Machine-learning estimates, not calculations

At the ML-predicted HSE06 level, the nearest-neighbour pair of interstitial Fe and a single O interstitial in baddeleyite-type HfO2 (remark: shallow levels aren't counted) shows a thermodynamic 0/-1 level above the valence band of 3.13 eV.